Surrogate-model predictions for known or invented materials (not simulated directly):

## BeWN2 in P6_3mc, hexagonal
ML-r2SCAN meta-GGA results
ΔH_f: -0.86 eV per atom

## amorphous Fe43Hf34Si23 oxide
ML-r2SCAN meta-GGA results
remark: a learned potential made the glass
ε(0): 12.6

## interface between Sc3CoC4 and indium arsenide (110)
ML-r2SCAN meta-GGA results
energy per unit interface area: -0.13 J/m^2

## ScCuSn4 in P4/mcc, tetragonal
ML-r2SCAN meta-GGA results
G: 22.9 GPa

## Cs2GeNiSe3S in C2/c, monoclinic
ML-r2SCAN meta-GGA results
predicted E_gap: 1.33 eV

## interface between Zr3Au and 4H-SiC(000-1)
ML-r2SCAN with HSE06 band edges results
remark: this method failed a lab check
n-type barrier height: 1.15 eV

## BaCd2Te3 in Cmc2_1, orthorhombic, (100) facet
ML-r2SCAN meta-GGA results
r²SCAN ΔE_ads(H): 1.47 eV

## interface between ytterbium and H-terminated diamond(001)
ML-r2SCAN meta-GGA results
energy per unit interface area: 1.05 J/m^2